Estimates, from a fitted model

Columns: ML-estimated thermal conductivity [W/mK]; ML-estimated volume per atom [Å³ per atom]
VS3 = 3.8 17.8
NiAs2F12 = 2.5 12.9
Sc2O2(SO3) = 4.1 13.0
EuYO3 = 4.5 14.5
Y3Sb4Ni3 = 2.8 21
Te25Tl4Ti18 = 1.0 25
Ho6Ag6B2O15 = 1.5 13.6
Cs5Cu3Se2F6 = 0.68 25
Sr2ZrPb2F16 = 0.9 14.8
BaHfTe3 = 0.55 33
Ag(PF6)F = 2.1 14.2
Ba0.56Sr0.44SnO3 = 3.7 13.6
Ca2.91Fe0.09Al2Si3O12H0.28 = 5.9 10.4
Mn3As2O6 = 2.7 13.7
Ba2CoSe2O6F2 = 1.2 15.7
La3Ga5O12 = 4.6 13.3
DySnIr = 10 21
NaAl3S5 = 2.5 22
In0.87B0.13N = 14 13.9
BeAl1.982Sc0.018O4 = 27 8.2
Cd2C = 17 16.3
Mn2Si = 9 11.9
Li3Tl7Te2Cl18 = 0.29 27
Na0.06Li0.94I = 0.8 28
K2Hg3Si2S8 = 0.60 25
CsBaF3 = 1.5 24
Eu3Sb3In = 1.1 33
BaNa2HfSe4 = 1.0 28
Zr0.87Ti0.13CoSb = 11 18.4
TiLaSb = 2.0 26
Mg0.12Be0.02Zn0.84Ni0.02Se = 3.4 23
LaAsF8 = 1.5 15.1